crystal; symmetry; method; Pugh ratio (K/G)
In2PoS2; I41md, #109; ML-r²SCAN+rVV10; 1.74